Predictions of a model fitted to DFT for possibly hypothetical materials:

Compound & Symmetry & System & Method & Remark & Result \\
\hline
LiSbGe3Te5 & R3m & neutral Te vacancy, Te-rich & ML-DFT (r2SCAN) & - & formation energy 1.53 eV \\
AgInSe2 (silver indium diselenide) & C2 & H_Se defect, in the growth environment that most promotes this defect & ML-r2SCAN+rVV10 with HSE06 band edges & further charges may be stable & formation energy (E_F = E_g/2) 1.72 eV \\